ML-r2SCAN+rVV10 predicts that amorphous Na0.4Si0.37B0.23O1.285 (remark: a learned potential made the glass) has a formation energy per atom (E_form) of -2.64 eV/atom.
ML-r2SCAN gives monoclinic Nb3Cu3PdPbO13 (Cm, monoclinic) a ΔEf of -1.82 eV/atom.
ML-r2SCAN with HSE06 band edges gives a Cl dopant on an O site (ClO) in monoclinic Ba2Si3O8 (dibarium trisilicate) (P21, monoclinic) (defect formation energy minimized over growth conditions) (remark: further charges may be stable) a defect formation enthalpy with the Fermi energy at midgap of 1.69 eV.
ML-r2SCAN+rVV10 with HSE06 band edges predicts that the PrOCl(001)/ThOTe(001) heterointerface (remark: 4f levels left out) has an Ev(PrOCl) - Ev(ThOTe) of -2.51 eV.